Surrogate-model predictions

formula & theory & remark & work of separation [J m⁻²] \\
\hline
tungsten(110) on top of lanthanum gallate (120) (orthorhombic perovskite structure) & ML-r2SCAN+rVV10 & this method failed a lab check: a work of adhesion's change between two substrates & 2.06 \\
Fm-3m Al(110) on Fd-3m ZnAl2O4(100) & ML-r2SCAN+rVV10 & this method failed a lab check: work of separation & 2.31 \\
PtIn$_2$(111) (Fm$\bar{3}$m) grown on chromium aluminum carbide (0001) (P6$_3$/mmc) & ML-r2SCAN+rVV10 & - & 2.87 \\
zirconium monotelluride (10$\bar{1}$0) (P$\bar{6}$m2) grown on thallium hexachloroplatinate (110) (Fm$\bar{3}$m) & ML-r2SCAN+rVV10 & this method failed a lab check: work of separation & 0.24 \\
AuSn(10$\bar{1}$0) (P6$_3$/mmc) grown on LaGa$_2$(10$\bar{1}$2) (P6/mmm) & ML-r2SCAN+rVV10 & - & 2.07 \\
zinc germanium arsenide (101) (I$\bar{4}$2d) grown on copper gallium diselenide (101) (I$\bar{4}$2d) & ML-r2SCAN+rVV10 & - & 0.68 \\
zirconium monotelluride (10$\bar{1}$1) (P$\bar{6}$m2) grown on titanium monoselenide (10$\bar{1}$0) (P6$_3$/mmc) & ML-r2SCAN+rVV10 & - & 1.43 \\
magnesium aluminate (110) (Fd$\bar{3}$m) grown on Sr$_2$SnS$_4$(100) (Ama2) & ML-r2SCAN+rVV10 & - & 0.66 \\